Learned estimates of DFT results for materials that may not exist (not calculations):

compound, space group, method, static dielectric constant ε0
AsOF3, "F23, #196", ML-r²SCAN and r²SCAN+rVV10, 4.07
Gd2O2Se, "C2/c, #15", ML-r²SCAN and r²SCAN+rVV10, 16.7